Machine-learning estimates, not calculations

Compound; Functional; Remark; Work of separation [J/m²]
P63/mmc Nb2GaC(0001) on F-43m CdTe(111)A; ML-r²SCAN+rVV10; this method failed a lab check: work of separation; 2.28
CoSi(100) on AuSn(10-10); ML-r²SCAN+rVV10; -; 1.77